Estimated by a model fitted to DFT

- cubic Cs2PtCl6 (111)/trigonal CaCd2P2 (0001): estimated r²SCAN+rVV10 work of separation 0.5 J/m²
- cubic VN (100)/cubic Pd3Sn (100): estimated r²SCAN+rVV10 work of separation 2.44 J/m²
- hexagonal LaCu2 (0001)/tetragonal Ni3P (101): estimated r²SCAN+rVV10 work of separation 3.14 J/m²
- TiO2 (101) [P42/mnm]/orthorhombic OsAs2 (010): estimated r²SCAN+rVV10 work of separation 0.72 J/m²